Predictions of a model fitted to DFT for possibly hypothetical materials (not simulated directly)

Formula	Symmetry	System	Functional	Remark	Result
rhombohedral Mn (manganese metal)	R-3m	(01-15) surface plane	ML-r²SCAN+D4	-	work function 4.20 eV
amorphous SiO$_{2}$/HfO$_{2}$ gate stack with 75% B–25% Ra oxide dipole layer	-	-	ML-r²SCAN	a learned potential made the glass; this method failed a lab check; the HfO2 is largely crystalline	ΔV$_{th}$ -0.689 V
(100)-oriented orthorhombic AgInSbS$_{4}$ surface	Imma	-	ML-r²SCAN+D4	-	work function 5.45 eV
LiV15C8	Cm	-	ML-r²SCAN	-	G 102 GPa
Zn0.0625Cd0.9375Te/InSb on CdTe(001)	-	-	ML-HSE06 with spin–orbit coupling	this method failed a lab check	valence-band edge of Zn$_{0.0625}$Cd$_{0.9375}$Te above that of InSb -0.67 eV
Ge–In$_{0.25}$Al$_{0.375}$Ga$_{0.375}$P heterointerface, (110) orientation, at the in-plane lattice constant of GaAs	-	-	ML-HSE06 with spin–orbit coupling	this method failed a lab check	valence-band edge of Ge above that of In$_{0.25}$Al$_{0.375}$Ga$_{0.375}$P 1.22 eV
SrCl$_{2}$ (110)/trigonal SiO$_{2}$ (01-11)	-	-	ML-r²SCAN+rVV10	this method failed a lab check	work of separation W$_{sep}$ 1.01 J/m^2
orthorhombic nickel gallium oxide (NiGa$_{4}$O$_{7}$)	Pmn2$_{1}$	at 300 K	ML-r²SCAN	-	κ$_{lat}$ without phonon-isotope scattering 7.7 W m-1 K-1
Sr21Mg7In14NiAu2	Cmmm	-	ML-r²SCAN	-	G 17.8 GPa
tetragonal radium strontium iron oxide (Ra$_{2}$SrFe$_{2}$O$_{6}$)	I4/mmm	-	ML-r²SCAN+U and HSE06	-	static ε$_{r}$ 17.8
hexagonal CaIr$_{5}$ intermetallic	P6/mmm	neutral Ca-site vacancy, Ca-rich	ML-r²SCAN	-	E$_{form}$ 4.56 eV
tetragonal Ba$_{3}$Si$_{9}$Pt$_{7}$Au$_{2}$	P4/mmm	-	ML-r²SCAN	-	free-carrier plasma frequency 4.47 eV
R-3m Bi2Te3(0001) on P-421m BaS3(001)	-	-	ML-r²SCAN+rVV10	this method failed a lab check	work of separation W$_{sep}$ 0.23 J/m^2
(110)-oriented orthorhombic Sr$_{3}$TiVN$_{6}$O$_{2}$ surface	Immm	-	ML-r²SCAN	-	work function 3.25 eV
KZn₄P₃(011̄5)	R3̄m	-	ML-r²SCAN+rVV10	-	E$_{vac}$ − E$_{VBM}$ 3.67 eV
Ag3BiCd2Pd6	C2/m	-	ML-r²SCAN	-	direction-averaged coefficient of linear thermal expansion (CLTE) at 300 K 17.3 10⁻⁶/K